Estimates, from a fitted model

For each compound: ML-estimated average volume per atom [Å³ per atom]; ML-estimated Debye characteristic temperature [K]; ML-estimated thermal conductivity κ [W/m·K]
CrAs2 16.08 431 6.4
Rb2TlCl5 30.0 136 0.69
TmBHo3 25.5 206 6.1
Sr2Re6S11 [R-3c] 20.1 229 2.35
DyTlRh 21.1 196 13.7
Lu3GaN 19.30 308 21.5
Sr2Co2ClF7 14.86 348 1.54
Co3SiS2N3 [R-3, No. 148] 11.72 558 13.8
KNaH2WS5 22.3 188 0.99
VFeSnO6 11.15 524 5.4
BaCu2Sn2 23.4 240 30.3
KPrSi0.9O0.1Se4 28.5 188 0.81
NiGe6H4O3 15.27 286 2.99
SrBe3SiN4 [I41/a] 10.19 740 5.1
Cd4Pd0.25Ag6.75Sr 20.2 199 39.0
PrGaSi [I41md, No. 109] 21.4 405 3.46
Mo0.16Ta0.84Se2 [R3m, No. 160] 21.6 208 2.97
Na3MnO3 13.16 429 2.65
K4S7P2 27.5 209 1.12
CeCaSn 31.7 214 1.67
Mo3H16C3N2S12 [P-1] 14.22 246 1.76
Sc6NiSe2 20.1 299 3.83
Ta5O6 11.49 417 7.3
K3EuB2O6 14.93 333 2.80
Sr2Ta6W2O21 12.77 404 2.14
K2ZrNCl5O 25.3 189 0.73
DyAl3(YO3)4 12.18 579 3.71
MgAuF5 13.36 264 2.18
Ni2V2ClO9 12.51 438 2.80
NbScAlN 14.28 588 24.0
Ba2La2B4O11 13.32 363 2.27
TaAs3S4F6 19.54 195 1.09